Estimated by a model fitted to DFT

compound; theory; remark; result
P6₃/mmc NiSb(101̄1) on a P3̄m1 CaCd₂Sb₂(101̄1) substrate; ML-estimated r²SCAN+rVV10; this method failed a lab check: work of separation; work of separation per unit area 1.3 J m⁻²
P3̄m1 Sc₂C(011̄1) on a Pm3̄m SrHg(100) substrate; ML-estimated r²SCAN+rVV10; -; work of separation per unit area 1.5 J m⁻²
Pm3̄m TbZn(110) on a P3̄m1 PtTe₂(0001) substrate; ML-estimated r²SCAN+rVV10; -; work of separation per unit area 1.6 J m⁻²
P6₃/mmc Zn(0001) on a Cmcm Fe₃Al₂Si₄(001) substrate; ML-estimated r²SCAN+rVV10; -; work of separation per unit area 2.3 J m⁻²
Fm3̄m Ag(110) on an I4/mmm Tb₂O₂Te(103) substrate; ML-estimated r²SCAN+rVV10; this method failed a lab check: work of separation; work of separation per unit area 1 J m⁻²
F4̄3m InP(110) on a Fm3̄m Li₂Te(110) substrate; ML-estimated r²SCAN+rVV10; -; work of separation per unit area 0.5 J m⁻²
Fm3̄m Pd(100) on a Pnma Sr₂Sn(001) substrate; ML-estimated r²SCAN+rVV10; this method failed a lab check: work of separation; work of separation per unit area 2.8 J m⁻²
P6/mmm LaZn5(10-10) on P63/mmc Tm(10-10); ML-estimated r²SCAN+rVV10; -; work of separation per unit area 2.9 J m⁻²
Fm3̄m Pb(100) on an I4̄2m Cu₂HgGeS₄(001) substrate; ML-estimated r²SCAN+rVV10; this method failed a lab check: work of separation; work of separation per unit area 0.6 J m⁻²
Pnma Co₂Si(100) on a R3̄m KNdS₂(0001) substrate; ML-estimated r²SCAN+rVV10; this method failed a lab check: work of separation; work of separation per unit area 0.6 J m⁻²
Fd3̄m LuRh₂(100) on a Pnma Co₂Si(001) substrate; ML-estimated r²SCAN+rVV10; -; work of separation per unit area 3.8 J m⁻²
Pmn2₁ Cu₂HgSiS₄(110) on a P6₃mc GaN(101̄0) substrate; ML-estimated r²SCAN+rVV10; -; work of separation per unit area 0.7 J m⁻²
Pm-3m MgPd(111) on Fm-3m ScS(100); ML-estimated r²SCAN+rVV10; -; work of separation per unit area 1.8 J m⁻²
R3m GeTe(112̄0) on an Ama2 Sr₂GeSe₄(010) substrate; ML-estimated r²SCAN+rVV10; -; work of separation per unit area 0.5 J m⁻²
Im3̄m W(110) on a P4/mmm MnIr(110) substrate; ML-estimated r²SCAN+rVV10; -; work of separation per unit area 5.2 J m⁻²
R3̄m MoB₂(011̄2) on a R3̄m LiRhO₂(0001) substrate; ML-estimated r²SCAN+rVV10; this method failed a lab check: work of separation; work of separation per unit area 1.7 J m⁻²
R-3m Sb(0001) on P6/mmm HfB2(11-20); ML-estimated r²SCAN+rVV10; -; work of separation per unit area 1.5 J m⁻²
Pm-3m MgAg(111) on P63/mmc Ti(0001); ML-estimated r²SCAN+rVV10; -; work of separation per unit area 2.9 J m⁻²
V(110)/BeAl₂O₄(100); ML-estimated r²SCAN+rVV10; this method failed a lab check: a work of adhesion's change between two substrates; interface separation energy 2.1 J m⁻²
R3̄ ScCl₃(0001) on a Fm3̄m PbSe(110) substrate; ML-estimated r²SCAN+rVV10; -; work of separation per unit area 0.2 J m⁻²
Fm3̄m Cu(110) on a Pm3̄n V₃Ge(100) substrate; ML-estimated r²SCAN+rVV10; -; work of separation per unit area 3.6 J m⁻²
Al(111) on Ca-ended CaZrO3(010) (orthorhombic perovskite structure); ML-estimated r²SCAN+rVV10; this method failed a lab check: a work of adhesion's change between two substrates; interface separation energy 1.2 J m⁻²
Pm3̄n V₃Ge(100) on a Pnnm Zr₂Se(010) substrate; ML-estimated r²SCAN+rVV10; -; work of separation per unit area 3 J m⁻²
Pm3̄m HoRh(100) on a P6/mmm YCo₅(0001) substrate; ML-estimated r²SCAN+rVV10; -; work of separation per unit area 4.3 J m⁻²
Fm-3m Rh(111) on Pm-3m KTaO3(110); ML-estimated r²SCAN+rVV10; this method failed a lab check: work of separation; work of separation per unit area 1.2 J m⁻²
Pna2₁ BiInO₃(010) on a Pnma CaZrO₃(010) substrate; ML-estimated r²SCAN+rVV10; -; work of separation per unit area 1.3 J m⁻²
Fm-3m Pd(111) on Pm-3m SrTl(110); ML-estimated r²SCAN+rVV10; -; work of separation per unit area 2.9 J m⁻²
Fddd TiSi₂(010) on a P6₃/mmc Ho(0001) substrate; ML-estimated r²SCAN+rVV10; -; work of separation per unit area 3.1 J m⁻²
Pa3̄ PdSb₂(100) on a Fm3̄m Th(100) substrate; ML-estimated r²SCAN+rVV10; -; work of separation per unit area 2.4 J m⁻²
Tl(0001)/VB(111); ML-estimated r²SCAN+rVV10; this method has passed no lab check, and failed one on pairs that react; interface separation energy 1.6 J m⁻²
Fm3̄m Co₂MnSi(110) on a Cmcm ZrSi₂(021) substrate; ML-estimated r²SCAN+rVV10; -; work of separation per unit area 3.3 J m⁻²
Zr(0001)/anatase-structured TiO₂(101); ML-estimated r²SCAN+rVV10; this method failed a lab check: a work of adhesion's change between two substrates; interface separation energy 2.7 J m⁻²